ML estimates for real and hypothetical materials (not calculations)

Formula	Space group	System	Theory	Remark	(0/+1) charge transition level above the VBM [eV]
monoclinic CsOH·3H₂O	No. 14	Ba_Cs	ML-DD-RSH-CAM	further charges may be stable	8.65
SnSe2	P-3m1	Sr on Sn's site	ML-r²SCAN+rVV10 with HSE06 band edges	further charges may be stable	0.29
orthorhombic discandium trisulfide	No. 70	Scᵢ	ML-r²SCAN+rVV10 with HSE06 band edges	further charges may be stable	1.96
monoclinic RhSrF₅	No. 15	Fᵢ	ML-r²SCAN with HSE06 band edges	further charges may be stable	0.56
monoclinic AlBiSe₃	No. 15	Sb_Se	ML-r²SCAN+rVV10 with HSE06 band edges	further charges may be stable	0.74
triclinic Ni₃MgC₂N₄O₂	No. 1	Oᵢ	ML-HSE06	further charges may be stable	0.20
monoclinic silver fluorosulfonate	No. 4	C_O	ML-HSE06	further charges may be stable	0.70
rhombohedral barium fluorotitanate	No. 166	Tb_Ba	ML-r²SCAN with HSE06 band edges	further charges may be stable; 4f levels left out	4.84